These calculated values have been blurred a little, so none is exact

## β-gallium sesquioxide, Nᵢ migration, +1 charge state, unpaired electrons: 2
approximate r2SCAN results
remark: If the spin changes on the way, to 0 unpaired electrons, the barrier in r2SCAN could be as low as 1.16 eV, or lower if opposite spins part; If the spin changes on the way, to 0 unpaired electrons, the barrier in HSE06 could be as low as 1.17 eV, or lower if opposite spins part; In r2SCAN, in the smaller cell, this record's own spin lies at only 1.11 eV at the highest saddle of the path with 0 unpaired electrons
energy barrier for migration along [0 1 0]: 1.31 eV

## zincblende zinc monosulfide, Sbᵢ migration, -1 charge state
approximate r2SCAN results
remark: In r2SCAN a form with the displaced host atom further from the guest, or the host further rearranged, lies up to 0.2 eV below the lowest compact form
migration energy (Em) for three-dimensional transport: 0.4 eV

## ZnSe [F-43m], W migration by the interstitial mechanism, zinc-blende, charge +1, unpaired electrons: 1
approximate r2SCAN results
remark: The search reached its limit of time before it had tried every likely hop, so a lower path is likelier than usual; If the spin changes on the way, to 3 unpaired electrons, the barrier in r2SCAN could be as low as 0.72 eV
migration energy (Em) for three-dimensional transport: 1.25 eV

## WSe2 [P63/mmc], Ni migration by the interstitial mechanism, bulk 2H, charge 0
approximate r2SCAN results
barrier to migration along the (0 0 1) plane: 1.28 eV

## ZnTe [F-43m], Ta migration by the interstitial mechanism, zinc-blende, charge +2, unpaired electrons: 3
approximate r2SCAN results
remark: The search reached its limit of time before it had tried every likely hop, so a lower path is likelier than usual; If the spin changes on the way, to 1 unpaired electrons, the barrier in r2SCAN could be as low as 1.74 eV
migration energy (Em) for three-dimensional transport: 2.05 eV

## wurtzite zinc monoxide, diffusion of the S_{O}-V_{O} complex, +2 charge state
approximate r2SCAN results
barrier to migration along the (0 0 1) plane: 1.08 eV

## rocksalt magnesium monoxide, diffusion of the Li_{Mg}-V_{Mg} complex, -3 charge state
approximate r2SCAN results
remark: The guest and the vacancy have formal charges of one sign, so they may repel, and be kept together only by the definition
migration energy (Em) for three-dimensional transport: 1.15 eV

## 3C-carborundum, diffusion of the Ge_{Si}-V_{Si} complex, -1 charge state, unpaired electrons: 3
approximate HSE06 results
remark: If the spin changes on the way, to 1 unpaired electrons, the barrier in r2SCAN could be as low as 3.52 eV; If the spin changes on the way, to 1 unpaired electrons, the barrier in HSE06 could be as low as 3.47 eV
migration energy (Em) for three-dimensional transport: 3.4 eV